Rb2K2V2O7 (C2/m), rubidium antisite on the potassium site by ML-DD-RSH-CAM (remark: further charges may be stable) → transition level above valence band (0/-1) 6.52 eV
Zn3Al deposited on a-Al2O3 by ML-r²SCAN (remark: a learned potential made the glass; this method failed a lab check) → effective work function 3.74 eV
Rb2CuAlAs2 (Ibam) by ML-r²SCAN+rVV10 → hole mass 0.68 m_e
rutile-type RuO2(100) on top of orthorhombic PtO2(100) by ML-r²SCAN+rVV10 (remark: this method failed a lab check) → work of separation 3.13 J/m²
CsCuSiS3 (C2221) by ML-HSE06 → electronic permittivity 4.02
Ba2Al2HfO7 (P-421m), (201) face by ML-r²SCAN → surface energy 1.12 J/m²
YHfSi2Ni4 (C2/m) by ML-r²SCAN, quasi-harmonic to first order → mean linear thermal expansion at 300 K by r2SCAN 9.6 10⁻⁶/K
CsKPo (P21) by ML-r²SCAN+rVV10 → hole mass 3.9 m_e